Values estimated by a neural network for known or invented materials.

compound & space group & functional & estimated bandgap [eV] \\
\hline
C14H12O5 & P-1, No. 2 & ML-hybrid DFT (HSE06) & 3.4 \\
Na3LiMgTcO6 & C2/m, No. 12 & ML-hybrid DFT (HSE06) & 1.6 \\
La7AgCu16O32 & P2, No. 3 & ML-hybrid DFT (HSE06) & 1.1 \\
N10Cl18O4Fe2 & P-1, No. 2 & ML-hybrid DFT (HSE06) & 1.8 \\
Rb2Zr(O2)F4 & C2, No. 5 & ML-hybrid DFT (HSE06) & 5.7 \\
Zn7BeTeSe7 & P1, No. 1 & ML-hybrid DFT (HSE06) & 2.6 \\
LiRbV2O4Cl4 & P2/c, No. 13 & ML-hybrid DFT (HSE06) & 3.2 \\
SrSc2TiS6 & P-3m1 & ML-G0W0 with spin-orbit coupling & 1.7 \\